However they are worded, all statements below give machine-learned estimates of the named method's results, not calculations or measurements. Some random noise has been added.

Modelling the nearest-neighbour configuration of the Nb_Ge substitutional defect and Te on the Ge sublattice in Ge with ML-HSE06, one finds that the defect binding energy (pair and separate parts all uncharged, positive means bound) is 1.41 eV.
Result for Cu at an interstitial site at the boundary between Ge(111) and a film of Lu3Si5 (remark: an idealized interface), ML-r2SCAN level, segregation energy per atom (most stable interface position minus a position inside the semiconductor): about -1.53 eV.
In this work, the pair binding energy for an extra Au atom between lattice sites directly beside an extra Au atom between lattice sites in germanium (remark: all defects neutral) at the ML-HSE06 level is about 1.2 eV.
The entry for the complex formed when a single Co interstitial joins a complex of one vacancy and three Be on adjoining lattice sites in silicon (remark: all defects neutral) records the ML-HSE06 interstitial-to-cluster binding energy as 2.33 eV.
Note that the ML-r2SCAN+rVV10 relaxed adhesion energy (work per area to split the interface, minimized over which surface keeps the impurity) for zircon-type HfSiO4(101) covered first with 5.2e14 N atoms per square centimetre and then with Cu(001) (remark: this method failed a lab check: a work of adhesion's change between two substrates) is about 0.79 J/m².
The binding energy (neutral pair relative to its separate neutral parts, positive if bound) that ML-HSE06 assigns to the Cd_Si substitutional defect and the N-on-Ge substitution on neighbouring sites in SiGe is 2.5 eV.
For GaN with the Ru-on-Ga substitution sitting right next to Te at a site normally held by N, ML-HSE06 gives the association energy (energy released on pairing, with all species neutral) as 2.2 eV.
Applied to one Zn atom in an interstitial position at the buried interface of Au-covered SiGe(001) (remark: an idealized interface), ML-r2SCAN gives the interface segregation energy (lowest-energy interface site minus semiconductor bulk site) as about -2.5 eV.
With the ML-HSE06 functional, the defect binding energy (pair and separate parts all uncharged, positive means bound) for the B-on-Zn substitution and N substituting for S on neighbouring sites in ZnS works out to about 3.6 eV.
Based on ML-r2SCAN, the separation energy per unit area (after relaxation, impurity kept on the side that minimizes the energy) for W(110) on V-ended A15-type V3Si(001) with a sheet density of 3.4e14 S atoms per cm² trapped beneath the film (remark: not checked against measurements) is estimated at 2.29 J/m².
